Output of a DFT surrogate for materials that may not exist:

B2NiCu3Si4 (P-4m2) by ML-r2SCAN => CIELAB lightness L* 78.0
In5Mn4Ir (P4/mmm) by ML-r2SCAN => CIELAB lightness L* 78.9
Cu3YGe2 (No. 164) by ML-r2SCAN => CIELAB lightness L* 75.5
Y4Cr2PS (P2/m) by ML-r2SCAN+rVV10 => CIELAB lightness L* 69.7
PdLaSb2 (No. 129) by ML-r2SCAN => CIELAB lightness L* 71.3
BaSrMgTi2Au (P-3m1) by ML-r2SCAN => CIELAB lightness L* 78.0
Ga2Ni (No. 139) by ML-r2SCAN => CIELAB lightness L* 76.2
Y2CaBiSe4 (No. 10) by ML-r2SCAN+rVV10 => CIELAB lightness L* 52.0
ZnAu2Mg3 (No. 123) by ML-r2SCAN => CIELAB lightness L* 95.3
Zn8Au3 (No. 12) by ML-r2SCAN => CIELAB lightness L* 89.4
AlRh5Sc6 (No. 71) by ML-r2SCAN => CIELAB lightness L* 69.4
Hf14FeCo14Te2Pd9 (No. 127) by ML-r2SCAN => CIELAB lightness L* 75.2
AuGa9Zn15Y8Ac (No. 6) by ML-r2SCAN => CIELAB lightness L* 80.9
Al4Cr3PdCa2 (No. 11) by ML-r2SCAN => CIELAB lightness L* 78.3
Pd2CaSb (No. 59) by ML-r2SCAN => CIELAB lightness L* 75.2
Ca2Rh2InPb3 (Cm) by ML-r2SCAN => CIELAB lightness L* 75.3
Pd5Pt (Cmmm) by ML-r2SCAN => CIELAB lightness L* 88.6
Tb2Zr3Ti2Ni15Ge5 (P4/mmm) by ML-r2SCAN => CIELAB lightness L* 78.9
Y6GeC2Se3 (C2/m) by ML-r2SCAN => CIELAB lightness L* 62.7
Ir2Ag8La (No. 12) by ML-r2SCAN => CIELAB lightness L* 81.1
InCuAg6 (No. 187) by ML-r2SCAN => CIELAB lightness L* 94.5
YIn3Si6Au4 (No. 162) by ML-r2SCAN => CIELAB lightness L* 80.1
Zr5Si4 (No. 193) by ML-r2SCAN => CIELAB lightness L* 76.4
V3B4 (No. 71) by ML-r2SCAN => CIELAB lightness L* 76.2